ML-r²SCAN+rVV10 predicts that FeBa₂Se₄ [P2₁/m] has a ΔHf of -1.52 eV/atom.
an ML model of a dielectric-dependent hybrid + SOC predicts that the β-Ga₂O₃/β-(Al₀.₁₂₅Ga₀.₈₇₅)₂O₃ interface grown on β-AlIn₀.₂₅Ga₀.₇₅O₃(001) (remark: this method failed a lab check) has an electron barrier from β-Ga₂O₃ into β-Al₀.₂₅Ga₁.₇₅O₃ of 0.20 eV.
an ML model of a dielectric-dependent hybrid + SOC gives SrSnO3/AgTa0.25Nb0.75O3 on LSAT(001) (remark: this method failed a lab check) an electron barrier from SrSnO₃ into AgTa₀.₂₅Nb₀.₇₅O₃ of -1.06 eV.
ML-r²SCAN with HSE06 band edges gives H in an interstitial position (Hᵢ) in ZnBaSi₂O₆ [C2/c] (in the growth that favours it most) (remark: further charges may be stable) a formation energy for EF in the middle of the band gap of 0.99 eV.